amorphous silicon zinc oxynitride (Zn/(Si+Zn) = 0.38, N/(N+O) = 0.08) by ML-r2SCAN+rVV10 (remark: a learned potential made the glass) → density 3.24 g/cm³
amorphous silicon boron tin oxynitride (B/(Si+B+Sn) = 0.16, Sn/(Si+B+Sn) = 0.12, N/(N+O) = 0.6) by ML-r2SCAN+rVV10 (remark: a learned potential made the glass) → density 3.18 g/cm³
amorphous BGeSiOx (B:Ge:Si = 53:31:16) by ML-r2SCAN+rVV10 (remark: a learned potential made the glass) → density 2.55 g/cm³
amorphous Zr44Hf32Si24 oxide by ML-r2SCAN+rVV10 (remark: a learned potential made the glass) → density 5.95 g/cm³